Approximate values from a learned model for real and hypothetical materials (not calculations).

ordered PtGa₀.₂₅Al₀.₇₅ (Pmmm)
functional: ML-DFT (r2SCAN)
bare plasma frequency ωpl: 6.52 eV

MgIn₂Sn₅ (Imm2)
functional: ML-DFT (r2SCAN)
bare plasma frequency ωpl: 7.18 eV